a-HfO2-Ta2O5-SiO2 (molar ratio 57.3:17:25.7)
functional: ML-r²SCAN+rVV10
remark: a learned potential made the glass
Young's modulus: 104 GPa

a-Si0.59B0.41O0.24N1.03
functional: ML-r²SCAN+rVV10
remark: a learned potential made the glass
Young's modulus: 188 GPa

Fe70B18P12 amorphous alloy
functional: ML-r2SCAN meta-GGA
remark: a learned potential made the glass; the modulus is about 15% above a fully relaxed glass's
Young's modulus: 171 GPa

a-TiO2-Nb2O5-HfO2 (molar ratio 78.7:9.3:12)
functional: ML-r²SCAN+rVV10
remark: a learned potential made the glass
Young's modulus: 118 GPa

a-CaO-SiO2-Ta2O5 (molar ratio 76:19.8:4.2)
functional: ML-r²SCAN+rVV10
remark: a learned potential made the glass
Young's modulus: 75 GPa

a-C0.55H0.45 (2.281 g/cc)
functional: ML-r²SCAN+rVV10
remark: a learned potential made the glass
Young's modulus: 296 GPa

a-SiO2-ZrO2-P2O5 (molar ratio 73.5:24.5:2)
functional: ML-r²SCAN+rVV10
remark: a learned potential made the glass
Young's modulus: 67 GPa

a-As43Te38Se19
functional: ML-r²SCAN+rVV10
remark: a learned potential made the glass
Young's modulus: 18 GPa

amorphous Si51Hf27Ti22 oxide
functional: ML-r²SCAN+rVV10
remark: a learned potential made the glass
Young's modulus: 83 GPa

a-SiO2-BaO-K2O (molar ratio 89.8:8.2:2)
functional: ML-r²SCAN+rVV10
remark: a learned potential made the glass
Young's modulus: 58 GPa

amorphous Al56Si44 oxynitride with 16% N
functional: ML-r²SCAN+rVV10
remark: a learned potential made the glass
Young's modulus: 133 GPa

a-As70Sn15Sb15
functional: ML-r²SCAN+rVV10
remark: a learned potential made the glass
Young's modulus: 36 GPa

amorphous W74Ge26 oxide
functional: ML-r²SCAN+rVV10
remark: a learned potential made the glass
Young's modulus: 38 GPa

a-HfO2-Sc2O3-ZrO2 (molar ratio 75.3:12.4:12.4)
functional: ML-r²SCAN+rVV10
remark: a learned potential made the glass
Young's modulus: 147 GPa

amorphous Co54P14Ga15B17
functional: ML-r2SCAN meta-GGA
remark: a learned potential made the glass; the modulus is about 15% above a fully relaxed glass's
Young's modulus: 163 GPa

amorphous Hf45Si32Mg23 oxynitride with 23% N
functional: ML-r²SCAN+rVV10
remark: a learned potential made the glass
Young's modulus: 135 GPa

a-SiO2-P2O5-SrO (molar ratio 82.4:9.9:7.7)
functional: ML-r²SCAN+rVV10
remark: a learned potential made the glass
Young's modulus: 59 GPa

a-Ge59Sb29S12
functional: ML-r²SCAN+rVV10
remark: a learned potential made the glass
Young's modulus: 53 GPa

a-Ta2O5-Bi2O3 (molar ratio 81:19)
functional: ML-r²SCAN+rVV10
remark: a learned potential made the glass
Young's modulus: 82 GPa

a-Ga2O3-ZnO-SnO2-ZrO2 (molar ratio 39.9:30.8:18.2:11.2)
functional: ML-r²SCAN+rVV10
remark: a learned potential made the glass
Young's modulus: 115 GPa

amorphous Al38Si26Y19Mo17 oxide
functional: ML-r²SCAN+rVV10
remark: a learned potential made the glass
Young's modulus: 91 GPa

amorphous Sb39Si16Te45
functional: ML-r²SCAN+rVV10
remark: a learned potential made the glass
Young's modulus: 22 GPa

amorphous Sn52Si24Zn24 oxide
functional: ML-r²SCAN+rVV10
remark: a learned potential made the glass
Young's modulus: 102 GPa

Ir59Nb22Zr11Si8 amorphous alloy
functional: ML-r2SCAN meta-GGA
remark: a learned potential made the glass; the modulus is about 15% above a fully relaxed glass's
Young's modulus: 165 GPa

Sn70Ta19As11 amorphous alloy
functional: ML-r²SCAN+rVV10
remark: a learned potential made the glass
Young's modulus: 54 GPa

W55Y45 amorphous alloy
functional: ML-r2SCAN meta-GGA
remark: a learned potential made the glass; the modulus is about 15% above a fully relaxed glass's
Young's modulus: 73 GPa

amorphous Zr79H21 at 1.821 g/cm³
functional: ML-r²SCAN+rVV10
remark: a learned potential made the glass
Young's modulus: 70 GPa

Mo73Ni27 amorphous alloy
functional: ML-r2SCAN meta-GGA
remark: a learned potential made the glass; the modulus is about 15% above a fully relaxed glass's
Young's modulus: 169 GPa

a-Ta2O5-Bi2O3-TiO2 (molar ratio 49.1:29.5:21.4)
functional: ML-r²SCAN+rVV10
remark: a learned potential made the glass
Young's modulus: 77 GPa

a-Ni62S27Ga11
functional: ML-r²SCAN+rVV10
remark: a learned potential made the glass
Young's modulus: 91 GPa

a-TiO2-MgO (molar ratio 90:10)
functional: ML-r²SCAN+rVV10
remark: a learned potential made the glass
Young's modulus: 124 GPa

a-Ti68Ge20Se12
functional: ML-r²SCAN+rVV10
remark: a learned potential made the glass
Young's modulus: 123 GPa